Surrogate-model predictions

Crystal, Method, Remark, Result
Os(0001) bonded to Sb2O3(100), ML-estimated r²SCAN+rVV10, this method failed a lab check: a work of adhesion's change between two substrates, work of separation (WoS) 0.77 J m⁻²
Pm-3m ScRh3(111) on Fm-3m Ag(100), ML-estimated r²SCAN+rVV10, -, work of interfacial separation 2.78 J m⁻²
hexagonal La10Si8O3(10-10) on top of orthorhombic FeSe2(001), ML-estimated r²SCAN+rVV10, this method failed a lab check: work of separation, work of interfacial separation 1.93 J m⁻²
hexagonal AlN(11-20) on top of trigonal Cs2PtC2(10-10), ML-estimated r²SCAN+rVV10, -, work of interfacial separation 0.66 J m⁻²
cubic Mo3Ga(100) on top of rhombohedral InF3(10-14), ML-estimated r²SCAN+rVV10, this method failed a lab check: work of separation, work of interfacial separation 2.09 J m⁻²
tetragonal GeO2(100) on top of cubic MnO(100), ML-estimated r²SCAN+rVV10, -, work of interfacial separation 0.78 J m⁻²
Ir(001) bonded to BaO(110), ML-estimated r²SCAN+rVV10, this method failed a lab check: a work of adhesion's change between two substrates, work of separation (WoS) 1.62 J m⁻²
Pnnm PtGe2(101) on Pm-3m Ti3AlN(100), ML-estimated r²SCAN+rVV10, -, work of interfacial separation 2.96 J m⁻²
hexagonal SrAg5(0001) on top of hexagonal NbN(10-11), ML-estimated r²SCAN+rVV10, -, work of interfacial separation 2.36 J m⁻²
cubic V3Sb(100) on top of tetragonal TaP(001), ML-estimated r²SCAN+rVV10, -, work of interfacial separation 5.38 J m⁻²
Mg(0001) on YAlO3(010) (orthorhombic perovskite structure), ML-estimated r²SCAN+rVV10, this method failed a lab check: a work of adhesion's change between two substrates, work of separation (WoS) 1.99 J m⁻²
monoclinic Ni5Ge3(110) on top of hexagonal Hf(10-11), ML-estimated r²SCAN+rVV10, -, work of interfacial separation 4.27 J m⁻²
P63/mmc Zr2N2S(0001) on P63/mmc Na3Sb(10-10), ML-estimated r²SCAN+rVV10, -, work of interfacial separation 0.46 J m⁻²
cubic YPd3(111) on top of antiperovskite Ti3InN(110), ML-estimated r²SCAN+rVV10, -, work of interfacial separation 3.47 J m⁻²
tetragonal Ti5Se4(100) on top of orthorhombic Pd2B(110), ML-estimated r²SCAN+rVV10, -, work of interfacial separation 1.15 J m⁻²
Pnma Co2Si(101) on P-421c Pd4Se(110), ML-estimated r²SCAN+rVV10, -, work of interfacial separation 3.84 J m⁻²
bcc Ta(110) on top of CsCl-type LiTl(100), ML-estimated r²SCAN+rVV10, -, work of interfacial separation 2.32 J m⁻²
tetragonal AlInAs2(001) [zincblende (100)] on top of monoclinic AlNbO4(001), ML-estimated r²SCAN+rVV10, -, work of interfacial separation 0.52 J m⁻²
Fm-3m Ir2P(110) on Fm-3m Cu(100), ML-estimated r²SCAN+rVV10, -, work of interfacial separation 3.27 J m⁻²
L21 Co2FeAl(100) on top of cubic KCl(100), ML-estimated r²SCAN+rVV10, this method failed a lab check: work of separation, work of interfacial separation 0.44 J m⁻²
Pt(001) bonded to Si-terminated Mo5Si3(110), ML-estimated r²SCAN+rVV10, "this method has passed no lab check, and failed one on pairs that react", work of separation (WoS) 4.42 J m⁻²
fcc Cu(111) on top of tetragonal CoGa3(111), ML-estimated r²SCAN+rVV10, -, work of interfacial separation 2.49 J m⁻²
monoclinic ZrTe3(10-1) on top of hexagonal Cd(10-10), ML-estimated r²SCAN+rVV10, -, work of interfacial separation 0.78 J m⁻²
I4/mcm CuAl2(101) on Cmc21 Sr2Nb2O7(010), ML-estimated r²SCAN+rVV10, this method failed a lab check: work of separation, work of interfacial separation 1.39 J m⁻²
Fd-3m Ge(111) on P21/m PbTi3O7(001), ML-estimated r²SCAN+rVV10, -, work of interfacial separation 1.26 J m⁻²
bcc Nb(110) on top of monoclinic NbSb2(10-1), ML-estimated r²SCAN+rVV10, -, work of interfacial separation 2.5 J m⁻²
cubic TaN(100) on top of orthorhombic Rb2Se3(010), ML-estimated r²SCAN+rVV10, this method failed a lab check: work of separation, work of interfacial separation 0.81 J m⁻²
tetragonal NbP(001) on top of fluorite-type PtIn2(110), ML-estimated r²SCAN+rVV10, -, work of interfacial separation 3.2 J m⁻²
bcc Nb(100) on top of antiperovskite K3AuO(100), ML-estimated r²SCAN+rVV10, this method failed a lab check: work of separation, work of interfacial separation 1.09 J m⁻²
cubic HfB12(111) on top of orthorhombic Ni3B(010), ML-estimated r²SCAN+rVV10, -, work of interfacial separation 5.76 J m⁻²
cubic LaSn3(111) on top of hexagonal Ta2AlC(0001), ML-estimated r²SCAN+rVV10, -, work of interfacial separation 3.22 J m⁻²
Cmcm LaRh(010) on I4/mmm Y2BiO2(101), ML-estimated r²SCAN+rVV10, -, work of interfacial separation 1.23 J m⁻²